Surrogate-model predictions

ML-r2SCAN+rVV10 gives C2/m Ni3Sn4(001) on Pm-3m ScPt3(100) an ideal work of separation of 3.7 J/m². ML-r2SCAN+rVV10 gives a MnPS3(001) (C2/m)/Cu2CdSiS4(110) (Pmn21) stack an ideal work of separation of 0.3 J/m². ML-r2SCAN+rVV10 gives a Ti8C5(01-12) (R-3m)/TiS2(0001) (P-3m1) stack (remark: this method failed a lab check: work of separation) an ideal work of separation of 2 J/m². ML-r2SCAN+rVV10 gives a ScAlN2(100) (Pmc21) [wurtzite (11-20)]/InSb(110) (F-43m) stack an ideal work of separation of 0.7 J/m². ML-r2SCAN+rVV10 predicts that an Os(10-11) (P63/mmc)/YB2(10-11) (P6/mmm) stack has an ideal work of separation of 4.1 J/m². ML-r2SCAN+rVV10 gives a KH(100) (Fm-3m)/Te(10-10) (P3121) stack an ideal work of separation of 0.3 J/m². ML-r2SCAN+rVV10 predicts that a Ni3Ge(111) (Pm-3m)/GaSb(111)A (F-43m) stack (remark: this method failed a lab check: work of separation) has an ideal work of separation of 1.8 J/m². ML-r2SCAN+rVV10 gives a TbN(100) (Fm-3m)/LiCl(100) (Fm-3m) stack an ideal work of separation of 0.9 J/m². ML-r2SCAN+rVV10 gives an IrF3(10-14) (R-3c)/KZnF3(110) (Pm-3m) stack an ideal work of separation of 1.8 J/m². ML-r2SCAN+rVV10 predicts that a film of Al(001) on NbSi2(11−21) (C40 structure) (remark: this method has passed no lab check, and failed one on pairs that react) has an ideal work of separation of 2.6 J/m². ML-r2SCAN+rVV10 predicts that a Ta2C(10-10) (P-3m1)/Ni3Sn4(001) (C2/m) stack has an ideal work of separation of 3.7 J/m². ML-r2SCAN+rVV10 predicts that a Ta(100) (Im-3m)/BaAg5(11-21) (P6/mmm) stack has an ideal work of separation of 2.5 J/m². ML-r2SCAN+rVV10 predicts that Cmcm NiB(111) on I4/mmm NbPd3(001) has an ideal work of separation of 4 J/m². ML-r2SCAN+rVV10 gives P6/mmm LaCu2(10-11) on P6222 TaGe2(10-11) an ideal work of separation of 2.4 J/m². ML-r2SCAN+rVV10 predicts that a Pd2Si(10-10) (P-62m)/ScPtSb(110) (F-43m) stack (remark: this method failed a lab check: work of separation) has an ideal work of separation of 2.6 J/m². ML-r2SCAN+rVV10 gives a film of Ti(0001) on Sr-terminated SrMoO3(001) (cubic perovskite structure) (remark: this method has passed no lab check, and failed one on pairs that react) an ideal work of separation of 1.9 J/m². ML-r2SCAN+rVV10 gives a Hf3Al3C5(0001) (P63/mmc)/ThIr5(0001) (P6/mmm) stack an ideal work of separation of 4.3 J/m². ML-r2SCAN+rVV10 predicts that a SnO(001) (P4/nmm)/Rb2S3(010) (Cmc21) stack has an ideal work of separation of 0.3 J/m². ML-r2SCAN+rVV10 predicts that a ZrN(100) (Fm-3m)/Ge2ON2(110) (Cmc21) stack (remark: this method failed a lab check: work of separation) has an ideal work of separation of 2.1 J/m². ML-r2SCAN+rVV10 predicts that a TiSi2(001) (Fddd)/NbIr(101) (P4/mmm) stack has an ideal work of separation of 4.6 J/m². ML-r2SCAN+rVV10 gives a film of Pb(001) on B-terminated ReB2(0001) (rhenium diboride structure) (remark: this method has passed no lab check, and failed one on pairs that react) an ideal work of separation of 0.9 J/m². ML-r2SCAN+rVV10 predicts that a Co2FeSi(110) (Fm-3m)/NaMgAs(101) (P4/nmm) stack (remark: this method failed a lab check: work of separation) has an ideal work of separation of 1.2 J/m². ML-r2SCAN+rVV10 gives Fm-3m Ca(110) on Fm-3m CeO2(111) (remark: this method failed a lab check: work of separation) an ideal work of separation of 1.9 J/m². ML-r2SCAN+rVV10 gives a TaB2(10-11) (P6/mmm)/CdAs2(110) (I4122) stack (remark: this method failed a lab check: work of separation) an ideal work of separation of 1.1 J/m².